Predictions of a model fitted to DFT for real and hypothetical materials (not calculations).

formula, space group, method, minimum reflectance of the dip [%]
Pd4Pt5Ga4, "I4/m, No. 87", ML-r²SCAN, 51.0
Zn9In3Rh8Au4, "Cm, No. 8", ML-r²SCAN, 43.3
La4Dy6YIn6Rh, Pm, ML-r²SCAN, 45.8
Cu4Zn, I4/m, ML-r²SCAN, 35.6
Ba2LaYNi2Pd2, "I4mm, No. 107", ML-r²SCAN, 46.0
MgAuAl2, "R-3m, No. 166", ML-r²SCAN, 60.0
InZrAs2, "R-3m, No. 166", ML-r2SCAN+rVV10, 43.0
Sc3In5Ag10Te12O3, "P4/nmm, No. 129", ML-r2SCAN+rVV10, 32.7
Nb5RhIr4, "P4/mmm, No. 123", ML-r²SCAN, 49.8
In2ZrRhAu2Al3, "Amm2, No. 38", ML-r²SCAN, 50.7
Ba2Ni6Ge3P3, "Pm-3n, No. 223", ML-r²SCAN, 31.8
Pt4P2S, "R-3m, No. 166", ML-r²SCAN, 46.9